Surrogate-model predictions

indium(101) on top of Ru-terminated caesium chloride-type ruthenium monosilicide (111); ML-estimated r2SCAN+rVV10 (remark: this method has passed no lab check, and failed one on pairs that react); ideal work of separation: 2.5 J/m2
film of Sr2Ru3O10(100) (C2/m) on indium(110) (I4/mmm); ML-estimated r2SCAN+rVV10; ideal work of separation: 1.6 J/m2
film of rubidium selenide (111) (Fm-3m) on tin diselenide (0001) (P-3m1); ML-estimated r2SCAN+rVV10; ideal work of separation: 0.2 J/m2
film of nickel monoaluminide (110) (Pm-3m) on Ni3Sn4(100) (C2/m); ML-estimated r2SCAN+rVV10; ideal work of separation: 2.7 J/m2